crystal; symmetry; system; method; result
(11-20) Ge2 Ni3 Pt1 surface; P6/mmm; -; ML-RPBE; ΔE_H (RPBE) -0.44 eV
(011) Ba1 Pt2 Si2 surface; Fddd; -; ML-RPBE; ΔE_O (RPBE) -1.22 eV
(110) Bi2 N2 Rh3 surface; P-4m2; -; an ML model of the study of adsorption in HSE06+D4 (starting from r²SCAN's structures); adsorption energy of sulfur from HSE06 with the D4 dispersion correction -1.26 eV
(116) Ge2 N1 Sc4 surface; I4/mmm; -; ML-DFT-r2SCAN; *OH adsorption energy ΔE from r2SCAN -2.64 eV
(010) In1 Pt2 surface; Pnma; -; ML-DFT-r2SCAN; E_ad of H using r²SCAN -0.61 eV
(311) Co1 Ru1 Si1 Zn1 surface; F-43m; -; ML-RPBE; ΔE_C (RPBE) 2.02 eV
(100) Ag2 Cs1 Hf2 Rh2 Sn1 surface; F-43m; -; ML-RPBE; OH adsorption energy using the revised PBE functional of Hammer, Hansen and Nørskov -0.99 eV
(100) As4 Ge1 Mg2 Si1 surface; I-4; -; an ML model of the study of adsorption in HSE06+D4 (starting from r²SCAN+rVV10's structures); adsorption energy of oxygen from HSE06 with the D4 dispersion correction -1.00 eV
(010) Li1 N5 Ta3 surface; Cmcm; -; ML-DFT-r2SCAN; E_ad of O using r²SCAN -0.92 eV
(0001) Ga3 Mn5 surface; P6_3/mcm; -; ML-DFT-r2SCAN; E_ad of H using r²SCAN -0.63 eV
Zn5Ga2Al12; Immm; (011) surface; an ML model of the study of adsorption in HSE06+D4 (starting from r²SCAN's structures); E_ads of CO (HSE06+D4) -0.65 eV
(001) Cu2 Li1 Os1 surface; Cmmm; -; an ML model of the study of adsorption in HSE06+D4 (starting from r²SCAN's structures); adsorption energy of hydrogen from HSE06 with the D4 dispersion correction -0.58 eV
(110) Al1 Ce1 Cu2 Ni2 surface; Cmmm; -; ML-DFT-r2SCAN; E_ad of H using r²SCAN -0.90 eV
GaSi7W16; Fm-3m; (100) surface; an ML model of the study of adsorption in HSE06+D4 (starting from r²SCAN's structures); adsorption energy of nitrogen from HSE06 with the D4 dispersion correction -1.96 eV
(211) Ca6 Hf1 O8 surface; Fm-3m; -; an ML model of the study of adsorption in HSE06 (starting from r²SCAN's structures); HSE06 adsorption energy of O 0.74 eV
(101) Mg2 S4 Si1 surface; I-42m; -; an ML model of the study of adsorption in HSE06+D4 (starting from r²SCAN's structures); adsorption energy of hydrogen from HSE06 with the D4 dispersion correction 1.43 eV
(101) Cd1 Mg1 Te4 Zn2 surface; P1; -; an ML model of the study of adsorption in HSE06+D4 (starting from r²SCAN's structures); adsorption energy of hydrogen from HSE06 with the D4 dispersion correction 1.56 eV
(100) Al2 Pd8 Se1 surface; P4/mmm; -; an ML model of the study of adsorption in HSE06 (starting from r²SCAN's structures); E_ads of H2O (HSE06) -0.48 eV
(310) Ge1 S3 Te1 surface; C2; -; an ML model of the study of adsorption in HSE06 (starting from r²SCAN's structures); E_ads of CO (HSE06) -0.15 eV
(110) Ba2 Ca1 O6 U1 surface; Fm-3m; -; an ML model of the study of adsorption in HSE06 (starting from r²SCAN's structures); HSE06 adsorption energy of H -0.82 eV
Zr3TiC4; Cmmm; (201) surface; ML-RPBE; ΔE_C (RPBE) 1.97 eV
(110) Hf1 Sb1 Zr2 surface; I-4; -; an ML model of the study of adsorption in HSE06 (starting from r²SCAN's structures); HSE06 adsorption energy of H -1.28 eV
(10-11) B1 Ca2 Ni1 surface; P-6m2; -; ML-DFT-r2SCAN; E_ad of N using r²SCAN -1.43 eV
MgHf4Te8; R-3m; (20-25) surface; ML-RPBE; OH adsorption energy using the revised PBE functional of Hammer, Hansen and Nørskov -1.22 eV
Sc35Si2Sn7Pd28W; P4/mmm; (113) surface; an ML model of the study of adsorption in HSE06 (starting from r²SCAN's structures); E_ads of CO (HSE06) -2.26 eV
Fe3Ge; Fm-3m; (110) surface; ML-DFT-r2SCAN; E_ad of O using r²SCAN -0.89 eV
(001) Cu1 Fe2 Zr3 surface; P4/nmm; -; an ML model of the study of adsorption in HSE06+D4 (starting from r²SCAN+rVV10's structures); adsorption energy of hydrogen from HSE06 with the D4 dispersion correction -0.86 eV
(001) Ge1 Ni1 Ti2 surface; P4/mmm; -; an ML model of the study of adsorption in HSE06+D4 (starting from r²SCAN's structures); adsorption energy of hydrogen from HSE06 with the D4 dispersion correction -0.92 eV
(11-1) Ag8 In1 Te7 surface; Cm; -; an ML model of the study of adsorption in HSE06+D4 (starting from r²SCAN's structures); E_ads of OH (HSE06+D4) 0.89 eV
(10-1) Np6 P15 S45 Sb4 surface; P2_1/m; -; an ML model of the study of adsorption in HSE06+D4 (starting from r²SCAN+rVV10's structures); E_ads of CO (HSE06+D4) -0.36 eV
La6Pd5; Immm; (011) surface; ML-RPBE; CO adsorption energy using the revised PBE functional of Hammer, Hansen and Nørskov -1.63 eV
(10-11) Co9 Mg4 Pt3 Sc8 surface; R-3m; -; ML-RPBE; ΔE_O (RPBE) -2.14 eV